ML-r²SCAN gives Ba$_{18}$Sn$_{12}$Pd$_{7}$Rh$_{2}$Au$_{11}$ (Pm) a resistivity times mean free path of 47.1 ×10⁻¹⁶ Ω m².
ML-r2SCAN+rVV10 predicts that Ag$_{2}$TiSe$_{3}$ (Cmc2$_{1}$) has a minimum lattice thermal conductivity of 0.395 W/(m K).
ML-r²SCAN predicts that CsZn2InO4 (I-42m) has a predicted least direct gap of 1.59 eV.
ML-r²SCAN gives calcium diselenite (C2/c) a universal anisotropy index of 2.68.
ML-r2SCAN with spin–orbit coupling predicts that CaSrTa2O7 (Immm) has a valence spin splitting coefficient α of 0.0000 eV Å.
ML-r2SCAN+rVV10 gives RbTl2HgBr5 (I4/mcm) an electron density of states mass of 1.05 m_e.
ML-HSE06 with spin–orbit coupling predicts that AlP/MgS0.9375Te0.0625 on In0.0625Al0.9375As(001) has a predicted first layer's gap of 1.85 eV.
ML-r2SCAN with spin–orbit coupling predicts that Ba$_{2}$AgReO$_{6}$ (P-1) has a r2SCAN gap with the coupling of 1.30 eV.
ML-r2SCAN shifted to the HSE06 gap gives GeTiO4 (I41md) a Abbe number of 23.3.
ML-r²SCAN gives B$_{2}$RuSe$_{4}$O (P1) an electron polaron binding of 15 meV.
ML-r²SCAN gives Mg3Be9Te4S8 (Cc) (at 300 K) a median free path (heat carriers) of 163 nm.
ML-r²SCAN gives Sr$_{2}$Ir$_{3}$PdLa$_{4}$ (P-4m2) a resistivity times mean free path along worst axis of 36.4 ×10⁻¹⁶ Ω m².
ML-r²SCAN gives Ge$_{2}$Fe$_{3}$Rh (R-3m) a size of the spin polarisation at Fermi level of 25.6 %.
ML-r2SCAN+rVV10 shifted to the HSE06 gap gives OsCl$_{6}$F$_{2}$ (P2$_{1}$/c) an onset of direct absorption at 1 per μm of 1.71 eV.
ML-r²SCAN predicts that ScNi$_{4}$Ga (F-43m) has an elastic constant (C11) of 235 GPa.
ML-r2SCAN+rVV10 gives TiSiTe (P4/nmm) a formation energy with spin-orbit coupling of -0.72 eV/atom.